Estimates only: a machine-learned model predicted what each named method would give, and no value below is a calculation or measurement. Some random noise has been added.

Modelling a layer of Bi (0001) on a substrate of Ta-ended TaB2 (0001) with F at 1.71 monolayer coverage sandwiched between them (remark: this method has passed no lab check, and failed one on pairs that react) with ML-estimated r2SCAN+rVV10, one finds that the work of separation (relaxed, with the impurity staying on whichever surface gives the lower energy) is 0.8 J/m².
Here the interfacial work of separation (both surfaces relaxed, impurity retained by the one that binds it more strongly) for the Ir (111)/corundum-type In2O3 (0001) interface after the addition of an amount of N equivalent to 0.77 ML (remark: this method failed a lab check: a work of adhesion's change between two substrates) is given by ML-estimated r2SCAN+rVV10 as 0.36 J/m².
Based on ML-estimated r²SCAN, the relaxed work of separation for a film of W (110) on tetragonal zirconia-type ZrO2 (101) with 11.7 atoms of Cl per square nanometre at the interface (remark: not checked against measurements) is estimated at 0.2 J/m².
The table lists the ML-estimated r²SCAN segregation energy (best interface site versus semiconductor bulk, negative values favour pile-up) for interstitial Pt placed at the Ni3Ge-on-Ge (111) interface (remark: an idealized interface) as about -1.4 eV.
Our ML-estimated r²SCAN estimate of the energy of segregation (dopant at the optimal interface site minus dopant in the semiconductor) for an interface between Ti2Pd (relaxed from COD 1522585) and Si (110) containing an interstitial Ta atom (remark: an idealized interface) is about -3.0 eV.
For the Mn_Ge–Cl_Ge center in diamond-cubic Ge (Fd-3m, #227), ML-estimated HSE06 gives the pair binding energy for neutral defects (> 0 is attractive) as 1.7 eV.
Q: What is the ML-estimated r2SCAN+rVV10 relaxed interfacial work of separation for an overlayer of W (110) on HfN (110) with P at an areal density of 10.4 nm^-2 at the buried interface (remark: this method has passed no lab check, and failed one on pairs that react)? A: 3.30 J/m².
The ML-estimated HSE06 functional places the binding energy E_b (neutral defects, > 0 is attractive) for H on Te's site next to interstitial Hf in zinc-blende CdTe (F-43m) at 1.6 eV.
With ML-estimated r²SCAN, the interfacial segregation energy (energy at the preferred interface site, taking the semiconductor interior as zero) for Ag at an interstitial site at the interface between amorphous HfO2 and Ge (001) (remark: an idealized interface; a learned potential made the glass) is -1.5 eV.
Based on ML-estimated HSE06, the pair dissociation energy (energy needed to split the neutral pair into isolated neutral defects) for a defect pair in ML WS2 with a vacancy on the S sublattice next to Ta occupying one W site is estimated at 0.37 eV.
According to ML-estimated HSE06, the complex binding energy for neutral pair from neutral constituents (positive if bound) for N on As's site next to interstitial O in CuAu-I ordered InGaAs2 (P-4m2, an ordered alloy) equals 0.8 eV.
When the Mo8P5 (relaxed from COD 1527600)/Ge (001) heterointerface hosting In at a site normally held by Ge (remark: an idealized interface) is treated with ML-estimated r²SCAN, the dopant segregation energy is about -0.5 eV.
ML-estimated HSE06 | a hydrogen–vacancy defect pair (H_O–v_La) in rhombohedral lanthanum aluminum oxide | binding energy Eb for neutral pair from neutral constituents (energy released on pairing) | 1.57 eV
